Machine-learning estimates, not calculations

Formula, Method, Remark, Work of separation [J/m²]
rhombohedral Bi2Te2Se(0001) with an orthorhombic GaO2H(100) overlayer, estimated r2SCAN+rVV10, -, 0.2
orthorhombic Zr2Se(010) with a monoclinic Ir4Si5(10-1) overlayer, estimated r2SCAN+rVV10, -, 3.4
orthorhombic RuB2(100) with a cementite-type Cr3C(010) overlayer, estimated r2SCAN+rVV10, -, 6.2
tetragonal CoSn2(101) with a L10 NbIr(110) overlayer, estimated r2SCAN+rVV10, -, 3.4
P63/mmc PtSn(10-10) on P63mc MoN(11-20), estimated r2SCAN+rVV10, -, 2.1
cubic YZn(110) with a Chevrel-phase Mo3Te4(10-11) overlayer, estimated r2SCAN+rVV10, -, 1.9
Ce(111) on a PtCoO2(01−12) (delafossite structure) substrate, estimated r2SCAN+rVV10, "this method has passed no lab check, and failed one on pairs that react", 3.6
hexagonal Na3Sb(0001) with a trigonal SrMg2Bi2(0001) overlayer, estimated r2SCAN+rVV10, -, 0.7
cubic BeS(111)B with a cubic CeO2(111) overlayer, estimated r2SCAN+rVV10, -, 1.3
Cr(110) on Si3N4(0001) (α-silicon nitride structure), estimated r2SCAN+rVV10, this method failed its lab check, 3.2
Ca(001) on an YTaO4(−111) (M′-fergusonite structure) substrate, estimated r2SCAN+rVV10, this method failed a lab check: a work of adhesion's change between two substrates, 1.1
tetragonal MnF2(100) with a half-Heusler YPtSb(110) overlayer, estimated r2SCAN+rVV10, -, 1.4